All values below are estimates from a machine-learned model of what the named method would give, not calculations or measurements. Some random noise has been added.

Surrogate r2SCAN dopant segregation energy for a substitutional Mg atom in the interfacial region of Ti3Ir/Si(110) (remark: an idealized interface): -2.81 eV.
For reference, the surrogate r2SCAN interfacial dopant segregation energy for the TiAl/Si(110) heterointerface hosting the As-on-Si substitution (remark: an idealized interface) is -0.9 eV.
The surrogate r2SCAN number for the relaxed work of separation (impurity left on the energetically preferred surface) of Rh(001) bonded to zircon-type ZrSiO4(101) with 3.4e14 Zr atoms per square centimetre in between (remark: not checked against measurements) is 2.79 J/m2.
With exchange and correlation described by surrogate HSE06, the pair binding energy (energy of the isolated neutral defects minus that of the neutral pair) for the nearest-neighbour configuration of one Br atom in place of a host Sb atom and an extra Cr atom between lattice sites in zinc-blende GaSb is 1.1 eV.
For a system consisting of one N atom in an interstitial position at the interface of ScNi2Ga on Si(110) (remark: an idealized interface), the surrogate r2SCAN segregation energy (minimum dopant energy over interface sites minus its energy within the semiconductor) is about -2.1 eV.
Method: surrogate r2SCAN; property: relaxed separation work (lower of the values for leaving the impurity on the film or on the substrate); structure: an overlayer of Sb(0001) on TaN-ended Ta2N(-12-11) (ε-Fe2N structure) with F at 2.00 monolayer coverage at the buried interface (remark: not checked against measurements); value: 0.2 J/m2.
The surrogate r2SCAN value of the work of separation (relaxed separated slabs minus the joined interface, per unit area, with the impurity on its preferred side) for the Ir(001)/zircon-type YVO4(100) interface after the addition of Ti at 7.9 atoms per nm² (remark: not checked against measurements) is 0.9 J/m².
The work of separation that surrogate r2SCAN+rVV10 assigns to the interface between Ta(110) and BaO(110) (rock salt structure) containing an amount of N equivalent to 0.36 ML (remark: this method failed a lab check: a work of adhesion's change between two substrates) is 2.0 J/m2.
With exchange and correlation described by surrogate r2SCAN, the segregation energy (minimum dopant energy over interface sites minus its energy within the semiconductor) for Be on a host lattice site at the interface between RhGe and SiGe(110) (remark: an idealized interface) is -0.71 eV.
For Ag at an interstitial site sitting between the Hf2Pd (relaxed from COD 1522586) film and the Si(001) surface (remark: an idealized interface), the surrogate r2SCAN best-site segregation energy is about -2.48 eV.
For the 1NN complex of an extra Na atom between lattice sites with a single Cr atom replacing Zn in ZnS (F-43m), the binding energy (drop in energy from two distant neutral defects to one neutral pair) at the surrogate HSE06 level of theory is 0.8 eV.
As for the vanadium-on-Ge substitution directly beside the Be_Ge substitutional defect in Ge (Fd-3m) (remark: all defects neutral), the pair binding energy with surrogate HSE06 comes out at 0.8 eV.
For In on the Ge sublattice at the interface between Os and Ge(111) (remark: an idealized interface), surrogate r2SCAN gives the best-site segregation energy as -0.66 eV.
Applied to a complex of interstitial Cl and the Mn interstitial at nearest-neighbour separation in ZrSiO4 (I41/amd), surrogate HSE06 gives the pair binding energy (neutral charge states, negative if unbound) as 5.1 eV.
Next is a film of Ag(111) on W2C(111) (ζ-Fe2N structure) with a sheet density of 1.0e15 F atoms per cm² at the interface (remark: not checked against measurements), where surrogate r2SCAN puts the work of adhesion (energy per area to part the interface into relaxed surfaces, leaving the impurity where the energy is lower) at 0.5 J/m2.
If you need the defect-pair binding energy (all species neutral, positive for attraction) for an interstitial F atom trapped at a vacancy on the Ca sublattice in fluorite CaF2, surrogate HSE06 gives 2.1 eV.
The surrogate r2SCAN+rVV10 data give the work of separation (relaxed separated slabs minus the joined interface, per unit area, with the impurity on its preferred side) for the Au(001)/OsO2(110) (rutile structure) interface with P at 6.2 atoms per nm² (remark: this method has passed no lab check, and failed one on pairs that react) as about 1.9 J/m².
